Machine-learning estimates, not calculations

estimated HSE06 gives Mn migration by the vacancy mechanism in ZrO2 in P42/nmc (tetragonal, on Zr's site, paired with a vacancy of Zr, charge -3) a migration barrier of 3.04 eV. ML-predicted r2SCAN gives As migration by the interstitial mechanism in GaN in P63mc (wurtzite, charge +1) a migration barrier of 0.86 eV. surrogate r2SCAN predicts that V_Ga-mediated Cu_Ga diffusion in β-Ga2O3 in C2/m (5- charge state) has a migration barrier of 1.83 eV. ML-estimated HSE06 predicts that a Se atom occupying an O lattice site next to a Cd atom occupying an Y lattice site (Se_O–Cd_Y) in cubic Y2O3 in Ia-3 (remark: shallow levels aren't counted) has a (3+/+) defect level above the top of the valence band of 1.07 eV. ML-HSE06 gives Ca on In's site next to S on O's site in bixbyite In2O3 in Ia-3 (remark: shallow levels aren't counted) a (+/-) defect level above the top of the valence band of 2.1 eV. ML-estimated HSE06 predicts that a N atom occupying a P lattice site next to an In atom occupying a Ga lattice site (N_P–In_Ga) in 3C-GaP has an E_bind for In_Ga^{0} + N_P^{0} ⇌ (In_Ga–N_P)^{0} (> 0 is attractive) of 0.25 eV. ML-estimated HSE06 predicts that Nb on Al's site next to Sn on Al's site in wurtzite AlN in P63mc has an E_bind for Nb_Al^{-} + Sn_Al^{-} ⇌ (Nb_Al–Sn_Al)^{2-} (> 0 is attractive) of 0.8 eV. ML-HSE06 predicts that interstitial H next to interstitial Cr (H_i–Cr_i) in zincite (ZnO) has an E_bind for Cr_i^{3+} + H_i^{+} ⇌ (Cr_i–H_i)^{4+} (> 0 is attractive) of -1.21 eV. ML-HSE06 predicts that interstitial O next to a substitutional Cl atom (O_i–Cl_Si) in diamond cubic Si (remark: shallow levels aren't counted) has a (3+/2+) defect level above the top of the valence band of 0.17 eV. ML-predicted HSE06 predicts that C diffusing interstitially in θ-Al2O3 in C2/m (neutral charge state) has a migration barrier of 1.4 eV. surrogate HSE06 predicts that a Te atom occupying an O lattice site next to a Na atom occupying a Ge lattice site (Te_O–Na_Ge) in α-quartz GeO2 in P3121 (remark: shallow levels aren't counted) has a (2-/3-) defect level above the top of the valence band of 4.52 eV. ML-predicted HSE06 gives a Sr atom occupying a Ga lattice site next to a Mg atom occupying a Ga lattice site (Sr_Ga–Mg_Ga) in zinc blende GaAs an E_bind for neutral pair from neutral constituents (> 0 is attractive) of 0.41 eV. ML-estimated r2SCAN predicts that Ag diffusing interstitially in polar orthorhombic HfO2 in Pca21 (2+ charge state) has a migration barrier of 1.83 eV. ML-estimated r2SCAN gives Ta migration by the interstitial mechanism in SiC in P63mc (4H, charge +1) a migration barrier of 2.31 eV. ML-predicted HSE06 predicts that interstitial C next to a Nb atom occupying a Zn lattice site (C_i–Nb_Zn) in cubic zinc telluride (ZnTe) in F-43m has an E_bind for Nb_Zn^{0} + C_i^{-} ⇌ (Nb_Zn–C_i)^{-} (> 0 is attractive) of 1.22 eV. ML-estimated HSE06 predicts that a Sn atom occupying a B lattice site next to an O atom occupying a N lattice site (Sn_B–O_N) in h-BN (remark: shallow levels aren't counted) has a (+/0) defect level above the top of the valence band of 1.61 eV.